Estimates for ideal, clean interfaces

bcc Nb(110) covered by tetragonal Mo$_{5}$Ge$_{3}$(101) was studied in ML-predicted r2SCAN+rVV10, where its work of separation equals 4.32 J m⁻².
tetragonal FePt(001) covered by cubic Laves phase ScNi$_{2}$(100) was studied in ML-predicted r2SCAN+rVV10, where its work of separation equals 4.24 J m⁻².
orthorhombic VB(010) covered by Td-WTe$_{2}$(001) was studied in ML-predicted r2SCAN+rVV10, where its work of separation equals 1.98 J m⁻².
P-421c Pd4Se(001) on R-3c Al2O3(11-23) was studied in ML-predicted r2SCAN+rVV10 (remark: this method failed a lab check: work of separation), where its work of separation equals 1.75 J m⁻².
Within ML-predicted r2SCAN+rVV10, orthorhombic RbO(013) covered by hexagonal TiSe(10-10) (remark: this method failed a lab check: work of separation) is found to have a work of separation of 0.24 J m⁻².
Within ML-predicted r2SCAN+rVV10, cubic LaMg(111) covered by cubic Laves phase YNi$_{2}$(111) is found to have a work of separation of 2.58 J m⁻².
Within ML-predicted r2SCAN+rVV10, triclinic Te$_{3}$SeO$_{8}$(001) covered by cubic ThN(111) (remark: this method failed a lab check: work of separation) is found to have a work of separation of 6.91 J m⁻².
Within ML-predicted r2SCAN+rVV10, rhombohedral RbSmO$_{2}$(0001) covered by delafossite PtCoO$_{2}$(01-12) (remark: this method failed a lab check: work of separation) is found to have a work of separation of 0.58 J m⁻².
orthorhombic LaInO$_{3}$(110) covered by columbite CaNb$_{2}$O$_{6}$(100) was studied in ML-predicted r2SCAN+rVV10, where its work of separation equals 1.6 J m⁻².
Within ML-predicted r2SCAN+rVV10, rhombohedral BaNiF$_{6}$(11-20) covered by rhombohedral HgIn(10-14) (remark: this method failed a lab check: work of separation) is found to have a work of separation of 1.79 J m⁻².
Within ML-predicted r2SCAN+rVV10, orthorhombic InVO$_{4}$(010) covered by α-Al(100) (remark: this method failed a lab check: work of separation) is found to have a work of separation of 1.69 J m⁻².
cubic YN(100) covered by rhombohedral BaSiF$_{6}$(10-10) was studied in ML-predicted r2SCAN+rVV10, where its work of separation equals 0.46 J m⁻².
Within ML-predicted r2SCAN+rVV10, pyrite-type RuTe$_{2}$(100) covered by B2 TiTc(100) (remark: this method failed a lab check: work of separation) is found to have a work of separation of 3 J m⁻².
cubic Rb$_{2}$SnCl$_{6}$(100) covered by C15 LuIr$_{2}$(100) was studied in ML-predicted r2SCAN+rVV10 (remark: this method failed a lab check: work of separation), where its work of separation equals 0.56 J m⁻².
anti-ThCr2Si2-type Gd$_{2}$BiO$_{2}$(103) covered by orthorhombic PtGe$_{2}$(010) was studied in ML-predicted r2SCAN+rVV10, where its work of separation equals 1.19 J m⁻².
Within ML-predicted r2SCAN+rVV10, rock-salt NiO(100) covered by SiC(110) [F-43m] is found to have a work of separation of 2.32 J m⁻².